Machine-learning estimates, not calculations

Calculations on Pm-3m TbZn(110) on P63/mcm Ti5Si3(10-10) with ML-r²SCAN+rVV10 yield a work of interfacial separation of 3.1 J m-2.
With ML-r²SCAN+rVV10, we obtain for Ga(010) in contact with anatase-structured TiO2(101) (remark: this method failed a lab check: a work of adhesion's change between two substrates) a work of separation (WoS) of 0.6 J m-2.
With ML-r²SCAN+rVV10, we obtain for Ni(001) on CaTiO3(001) (orthorhombic perovskite structure) (remark: this method failed a lab check: a work of adhesion's change between two substrates) a work of separation (WoS) of 1.6 J m-2.
With ML-r²SCAN+rVV10, we obtain for a SrF2(111)/KI(110) stack a work of interfacial separation of 0.2 J m-2.
With ML-r²SCAN+rVV10, we obtain for a Nb3Se4(10-10)/Mo(100) stack a work of interfacial separation of 2.5 J m-2.
With ML-r²SCAN+rVV10, we obtain for a ScSe(100)/ZnGeP2(100) stack (remark: this method failed a lab check: work of separation) a work of interfacial separation of 1.2 J m-2.
With ML-r²SCAN+rVV10, we obtain for an Er(0001)/BaMg2Sb2(0001) stack (remark: this method failed a lab check: work of separation) a work of interfacial separation of 1.5 J m-2.
Calculations on a LaRhO3(100)/La2Hf2O7(110) stack with ML-r²SCAN+rVV10 yield a work of interfacial separation of 1.4 J m-2.
With ML-r²SCAN+rVV10, we obtain for a TiAlN2(110) [rock salt (100)]/CuAl2(211) stack a work of interfacial separation of 1.5 J m-2.
Calculations on a body-centered cubic W(110)/Nb3Si2(100) stack with ML-r²SCAN+rVV10 yield a work of interfacial separation of 4.4 J m-2.
Calculations on Im-3m Li(111) on P6222 TaGe2(0001) with ML-r²SCAN+rVV10 yield a work of interfacial separation of 2.1 J m-2.
Calculations on Pa-3 MgSe2(100) on P4/nmm PbClF(001) with ML-r²SCAN+rVV10 yield a work of interfacial separation of 0.3 J m-2.
With ML-r²SCAN+rVV10, we obtain for a Bi4Se3(0001)/RuSb2(110) stack (remark: this method failed a lab check: work of separation) a work of interfacial separation of 0.4 J m-2.
Calculations on a Co2B(101)/LaPt2(100) stack with ML-r²SCAN+rVV10 yield a work of interfacial separation of 3.2 J m-2.
With ML-r²SCAN+rVV10, we obtain for Fm-3m HfN(100) on Fm-3m CaS(100) (remark: this method failed a lab check: work of separation) a work of interfacial separation of 0.7 J m-2.
Calculations on a NbP(001)/Cu(111) stack with ML-r²SCAN+rVV10 yield a work of interfacial separation of 3.9 J m-2.